Output of a DFT surrogate for possibly hypothetical materials

orthorhombic W₃Fe₄Pt₂ (No. 71), V(Fe)⁰ defect, Fe-rich by ML-r2SCAN meta-GGA -> E_form 1.8 eV
tetragonal ordered CdSe₀.₅S₀.₅ (No. 115), S and Se on each other's sites, charge: 0 by ML-r2SCAN meta-GGA -> energy required to interchange two atoms on nearby lattice sites 0.0 eV
hexagonal indium monophosphide (No. 186), Al(In) defect by ML-HSE06 hybrid DFT (remark: further charges may be stable) -> (+/0) defect level above the top of the valence band 0.0 eV
Ir (110)/ML GaS by ML-r2SCAN+rVV10 with HSE06 band edges (remark: this method failed a lab check) -> electron injection barrier 0.9 eV
Ca-doped Al at 500 K by ML-r2SCAN meta-GGA -> ΔG_seg at grain boundaries -1.1 eV
Si (110)/RuSi (110) interface by ML-r2SCAN+rVV10 with HSE06 band edges -> valence band lineup (film measured from the substrate) -0.4 eV
monoclinic Na₄Li₅Sn₂GeP₅ (No. 8) by ML-r2SCAN meta-GGA -> B0 36 GPa
Ga (010)/ML GaS by ML-r2SCAN+rVV10 -> unrelaxed separation energy per unit area 0.2 J/m²
Zn2GeO5 (Imm2), (010) surface, from the bulk band edges by ML-HSE06 hybrid DFT -> ionization energy 8.3 eV
Ba2Ta2Bi2S (I4/mmm) by ML-r2SCAN+rVV10 -> B0 51 GPa
monoclinic Sr₃CaLu₂Pt₂O₁₁ (No. 15) by ML-r2SCAN meta-GGA -> electronic contribution to the dielectric constant 4.6
Ti2NbGe3N6 (R-3) by ML-r2SCAN meta-GGA -> rigidity modulus 50 GPa
tetragonal CuGa₂AsSe₂ (No. 119), Si(Ga) defect by ML-r2SCAN with HSE06 band edges (remark: further charges may be stable) -> (+/0) defect level above the top of the valence band 0.9 eV
tetragonal RaSrNi₂O₄ (No. 123) by ML-r2SCAN+U -> ΔHf -1.9 eV/atom
Hf3Ge2O (R3m) by ML-r2SCAN meta-GGA -> rigidity modulus 78 GPa
monolayer phosphorene on PdTe2 by ML-r2SCAN+rVV10 -> unrelaxed separation energy per unit area 0.3 J/m²
Ta₅B₆/GaAs (110) interface by ML-r2SCAN with HSE06 band edges (remark: this method failed a lab check) -> electron injection barrier 0.5 eV
GaAs0.0625Sb0.9375/In0.9375Ga0.0625As on GaAs(001) by ML-HSE06 + spin-orbit coupling (remark: this method failed a lab check) -> conduction band lineup (second layer measured from the first layer) -0.7 eV
In (001)/Tl₂BeF₄ (001) stack by ML-r2SCAN+rVV10 with HSE06 band edges (remark: this method failed a lab check) -> electron injection barrier 1.8 eV
crystalline TaZrN₂/a-HfO₂ interface by ML-r2SCAN meta-GGA (remark: a learned potential made the glass) -> unrelaxed interfacial separation energy per unit area 1.2 J/m²
triclinic Ca₃PbSO₃ (No. 1) by ML-DD-r2SCANH with spin-orbit coupling -> estimated band-gap energy 3.0 eV
monoclinic V₄Pd₃(1 0 1) (No. 12) by ML-r2SCAN meta-GGA -> vacuum work function 4.2 eV
Ni (111) on Ba₂ZrS₄ (001) by ML-r2SCAN+rVV10 (remark: this method failed a lab check) -> work of separation per unit area 1.4 J/m²
monoclinic Ge₅Se₈ (No. 12) by ML-r2SCAN, quasi-harmonic to first order -> αV/3 at 300 K (r2SCAN) 17 ppm/K
Ag₂BaS₂ (0001) on cubic Ga (111) by ML-r2SCAN+rVV10 (remark: this method failed a lab check) -> work of separation per unit area 1.1 J/m²
SrTiO₃/NaTa₀.₂₅Sb₀.₇₅O₃ heterostructure on a (001) Sr₀.₅Pb₀.₅Sn₀.₇₅Ti₀.₂₅O₃ substrate by an ML model of a dielectric-dependent hybrid + spin-orbit coupling (remark: this method failed a lab check) -> conduction band lineup (second layer measured from the first layer) -0.5 eV
orthorhombic Ca₃CrN₄(0 1 0) (No. 31) by ML-r2SCAN meta-GGA -> E_surf 0.9 J/m²
In₀.₈₁₂₅Ga₀.₁₈₇₅As₀.₃₁₂₅P₀.₆₈₇₅/GaAs heterostructure on a (001) InAs₀.₆₂₅P₀.₃₇₅ substrate by ML-HSE06 + spin-orbit coupling (remark: this method failed a lab check) -> conduction band lineup (second layer measured from the first layer) -0.1 eV
amorphous 72.6SnO₂–27.4Al₂O₃ (mol%) by ML-r2SCAN+rVV10 (remark: a learned potential made the glass) -> mass density 5.5 g/cm3
tetragonal Th₆Mo₄Os₅Ru₅ (No. 123), Mo and Os on each other's sites, charge: 0 by ML-r2SCAN meta-GGA -> energy required to interchange two atoms on nearby lattice sites -0.1 eV
amorphous Si₀.₈₉Ca₀.₁₁O₁.₃₇₅N₀.₃₄₄ by ML-r2SCAN+rVV10 (remark: a learned potential made the glass) -> energy of formation ΔEf -2.6 eV/atom
amorphous Ti65Sb35 oxynitride with 7% N by ML-HSE06 hybrid DFT (remark: a learned potential made the glass) -> estimated band gap Eg including band-tail states 3.3 eV